Predictions of a model fitted to DFT for possibly hypothetical materials (not calculations)

With ML-DFT (r2SCAN), we obtain for PbTi4S8 (space group R-3m) a Pugh ratio (K/G) of 1.40.
Calculations on Mg14Sc18Mn4Ni3Sn (space group P-3m1) with ML-DFT (r2SCAN) yield a Pugh ratio (K/G) of 1.73.
Calculations on La3Rh4P4 (space group Immm) with ML-DFT (r2SCAN) yield a Pugh ratio (K/G) of 2.06.
Calculations on NaB(OH)4 (sodium tetrahydroxyborate) (space group Pbca) with ML-DFT (r2SCAN) yield a Pugh ratio (K/G) of 1.93.
Calculations on GdAsO4 (gadolinium orthoarsenate) (space group I2_12_12_1) with ML-DFT (r2SCAN) yield a Pugh ratio (K/G) of 2.32.
Calculations on Y2IrAg (space group P2_1/m) with ML-DFT (r2SCAN) yield a Pugh ratio (K/G) of 3.30.
Calculations on EuSc3As4 (space group P3m1) with ML-DFT (r2SCAN) yield a Pugh ratio (K/G) of 1.61.
Calculations on MgMnCu2As2 (space group P4/nmm) with ML-DFT (r2SCAN) yield a Pugh ratio (K/G) of 2.55.
Calculations on CaIrGaS (space group Amm2) with ML-DFT (r2SCAN) yield a Pugh ratio (K/G) of 1.85.
With ML-r²SCAN+rVV10, we obtain for Y10Sc3Sn2Hg9As2 (space group Imm2) a Pugh ratio (K/G) of 2.00.
With ML-DFT (r2SCAN), we obtain for YTh6NbN8 (space group R-3) a Pugh ratio (K/G) of 1.93.
Calculations on Sc6Zr2Ag (space group P-62m) with ML-DFT (r2SCAN) yield a Pugh ratio (K/G) of 1.96.
Calculations on Tb4Ru3La16 (space group I-4m2) with ML-DFT (r2SCAN) yield a Pugh ratio (K/G) of 2.19.
Calculations on Y2NiAuN (space group P4/mmm) with ML-DFT (r2SCAN) yield a Pugh ratio (K/G) of 2.15.
Calculations on Ni2TaGa (space group P6_3/mmc) with ML-DFT (r2SCAN) yield a Pugh ratio (K/G) of 2.20.
Calculations on La21Al35Co10Ir (space group P-62m) with ML-DFT (r2SCAN) yield a Pugh ratio (K/G) of 1.72.